Values estimated by a neural network for materials that may not exist (not simulated directly).

ML-r2SCAN gives Y2Zn4Ag2PdAu in I4/mmm a Drude plasma frequency of 5.15 eV. ML-r2SCAN gives ScWC2 in P2_12_12 a Drude plasma frequency of 2.81 eV. ML-r2SCAN, from the Fermi surface gives PaAuGe in Pnma a ⟨ω_p⟩ of 1.08 eV. ML-r2SCAN predicts that Ti5Pt4Ga in P4/mmm has a Drude plasma frequency of 4.32 eV. ML-r2SCAN predicts that TaMo2B4 in P6/mmm has a Drude plasma frequency of 6.57 eV. ML-r2SCAN gives Y2Ni4GaGe3 in P-4m2 a Drude plasma frequency of 4.69 eV. ML-r2SCAN predicts that Pd5Mg2Cu in I4/mmm has a Drude plasma frequency of 5.13 eV. ML-r2SCAN gives Ba3Al in Immm a Drude plasma frequency of 1.97 eV. ML-r2SCAN gives Ba2Zn3Sn5 in Ibam a Drude plasma frequency of 4.23 eV. ML-r2SCAN predicts that MgPd14Ga in P4/mmm has a Drude plasma frequency of 4.45 eV. ML-r2SCAN predicts that Ni6Ir2Si in C2/m has a Drude plasma frequency of 3.75 eV. ML-r2SCAN predicts that FeCu4Zn5 in P4/mmm has a Drude plasma frequency of 6.96 eV. ML-r2SCAN, from the Fermi surface gives Y2FeRh in Pnma a ⟨ω_p⟩ of 1.75 eV. ML-r2SCAN, from the Fermi surface predicts that KBa3Ir2Ta2O12 in Pn-3m has a ⟨ω_p⟩ of 1.91 eV. ML-r2SCAN predicts that CaPt3Sn7 in R-3c has a Drude plasma frequency of 2.94 eV. ML-r2SCAN predicts that Fe3PtP4 in Pm has a Drude plasma frequency of 2.33 eV. ML-r2SCAN gives Ti2AlGaOs4 in P4/mmm a Drude plasma frequency of 5.11 eV. ML-r2SCAN predicts that Y2CuZnAs2O2 in P-4m2 has a Drude plasma frequency of 3.08 eV. ML-r2SCAN predicts that Ca2LuHgSe4 in P2/m has a Drude plasma frequency of 2.31 eV. ML-r2SCAN predicts that Ba7Ta4Zn7In14Ir12 in P4/mmm has a Drude plasma frequency of 2.28 eV. ML-r2SCAN gives Pt7SnGe2 in I4/mmm a Drude plasma frequency of 4.43 eV. ML-r2SCAN+rVV10 gives Sr3InAs4 in P4mm a Drude plasma frequency of 3.69 eV. ML-r2SCAN, from the Fermi surface predicts that Cu4Ag2B3Pd6Au6 in C2/m has a ⟨ω_p⟩ of 4.66 eV. ML-r2SCAN predicts that Mn4Ir3Pd in Pmmm has a Drude plasma frequency of 3.94 eV. ML-r2SCAN predicts that Ba3Sn3N4 in I4/m has a Drude plasma frequency of 1.45 eV. ML-r2SCAN gives PdFe2Si in Cmcm a Drude plasma frequency of 4.77 eV. ML-r2SCAN gives Mg2CoSn2 in P2_1/m a Drude plasma frequency of 3.15 eV. ML-r2SCAN gives Sr2YMoO6 in Fm-3m a Drude plasma frequency of 1.90 eV. ML-r2SCAN+rVV10 gives TiV2Se6 in C2/m a Drude plasma frequency of 1.81 eV. ML-r2SCAN predicts that MnZnAs4 in Pmmn has a Drude plasma frequency of 2.84 eV. ML-r2SCAN+U+rVV10 gives V3BrCl7 in P3m1 a Drude plasma frequency of 0.39 eV. ML-r2SCAN predicts that CaMgAl10Pt6Au6 in Pmc2_1 has a Drude plasma frequency of 4.46 eV.